Surrogate-model predictions

At the estimated HSE06 level, the -2 state of substitutional Sn on the C sublattice diffusing with a C vacancy in SiC in P63mc (4H) shows a migration enthalpy of 4.59 eV.
According to ML-HSE06, a Hf interstitial beside Zr at a Hf site in HfO2 in Pca21 has an energy gain upon Zr_Hf(-1) + Hf_i(-2) → Zr_Hf–Hf_i(-3) of 0.45 eV.
At the surrogate HSE06 level, the first-neighbour pair formed by Mg substituting for Ga and Y substituting for Ga in wurtzite GaN in P63mc shows a binding energy (attraction positive) for Mg_Ga(-1) + Y_Ga(0) → Mg_Ga–Y_Ga(-1) of 0.01 eV.